However they are worded, all statements below give machine-learned estimates of the named method's results, not calculations or measurements. Some random noise has been added.

The relaxed work of separation obtained with estimated r2SCAN for Sn(100) on rock salt-structured ZrN(110) with B impurities at 7.3e14 cm⁻² between them (remark: not checked against measurements) is about 1.43 J/m^2.
With exchange and correlation described by estimated r2SCAN, the relaxed interfacial work of separation for TiN(001) bonded to Ti-terminated 312 MAX-structured Ti3SiC2(0001) with 6.2 P atoms per square nanometre in between (remark: not checked against measurements) is 0.69 J/m^2.
Our estimated r2SCAN estimate of the relaxed separation work (lower of the values for leaving the impurity on the film or on the substrate) for an overlayer of Al(111) on Nb-terminated aluminium diboride-structured NbB2(0001) with 13.7 atoms of S per square nanometre at the buried interface (remark: not checked against measurements) is about 1.2 J/m^2.
The film-substrate work of separation (including relaxation, with the impurity remaining on the surface where it is more stable) obtained with estimated r2SCAN for the Zr(0001)/A-type sesquioxide-structured La2O3(0001) boundary decorated with 10.3 S atoms per square nanometre (remark: not checked against measurements) is 0.8 J/m^2.
Result for the interface between Mo(110) and matlockite-structured LaOCl(001) containing F at 2/3 monolayer coverage (remark: this method failed a lab check: a work of adhesion's change between two substrates), estimated r2SCAN+rVV10 level, relaxed work of adhesion: 0.68 J/m^2.
Density functional theory with estimated r2SCAN puts the relaxed separation energy per unit area for Ni(111) on Al2O3(11-20) (corundum type) with 7.0e14 H atoms per square centimetre where the two meet (remark: not checked against measurements) at about 0.74 J/m^2.
Based on estimated r2SCAN+rVV10, the relaxed interfacial work of separation for Sr(001) on rock salt-structured TiC(001) with O at a coverage of 0.83 ML where the two meet (remark: this method has passed no lab check, and failed one on pairs that react) is estimated at 0.46 J/m^2.
The table lists the estimated r2SCAN+rVV10 relaxed separation work (lower of the values for leaving the impurity on the film or on the substrate) for FeSi-structured CoSi(001) coated with Rh(111), with Cl impurities at 3.1e14 cm⁻² at the boundary (remark: this method has passed no lab check, and failed one on pairs that react) as about 1.4 J/m^2.
If you need the relaxed film-substrate work of separation for a layer of Ag(001) on a substrate of Ta-terminated 211 MAX-structured Ta2AlC(0001) with 3.1 Al atoms per square nanometre sandwiched between them (remark: not checked against measurements), estimated r2SCAN gives about 2.59 J/m^2.
Estimated r2SCAN predicts the relaxed work of separation for CuPd(110) on fluorite-structured PbF2(111) with S at 0.80 monolayer coverage where the two meet (remark: not checked against measurements) to be about 0.2 J/m^2.
Applied to the In(101)/rutile-structured MgF2(110) boundary decorated with 10.1 atoms/nm² of B (remark: this method failed a lab check: a work of adhesion's change between two substrates), estimated r2SCAN+rVV10 gives the relaxed adhesion energy (work per area to split the interface, minimized over which surface keeps the impurity) as 0.36 J/m^2.
For Mo(110)/rock salt-structured CaO(110) with H at a coverage of 0.44 ML between film and substrate (remark: not checked against measurements), the relaxed work of separation expected from estimated r2SCAN is about 1.14 J/m^2.
For the work of separation (relaxed, with the impurity staying on whichever surface gives the lower energy) for the Au(111)-on-Nb-terminated aluminium diboride-structured NbB2(0001) interface carrying F at an areal density of 7.0 nm^-2 (remark: this method has passed no lab check, and failed one on pairs that react), the estimated r2SCAN+rVV10 value is 1.6 J/m^2.
According to estimated r2SCAN, the interfacial work of separation (both surfaces relaxed, impurity retained by the one that binds it more strongly) for Nb(110) on ζ-Fe2N-structured Mo2C(111) with a sheet density of 4.1e14 Mg atoms per cm² between them (remark: not checked against measurements) equals 2.9 J/m^2.
